Calculated results with some random noise added

We ran approximate HSE06 on a complex of a Mg_Hf substitution and a Cu atom at an interstitial site in monoclinic HfO2 and found that its binding energy evaluated at mid-gap is 1.69 eV.

When a nearest-neighbor pair of substitutional aluminum on the yttrium sublattice and aluminum at an yttrium site in bixbyite Y2O3 is calculated with approximate HSE06 (remark: the host may rearrange around Al_Y–Al_Y(+2)), the +2/+1 level relative to the VBM is 0.65 eV.

We ran approximate HSE06 on the Ca_Al-La_Al complex in alpha-Al2O3 and found that its binding energy with the Fermi level at mid-gap is 0.24 eV.

When Al on Zr's site next to F on O's site in monoclinic ZrO2 is calculated with approximate HSE06, the position of the +1/0 level above the VBM is 0.29 eV.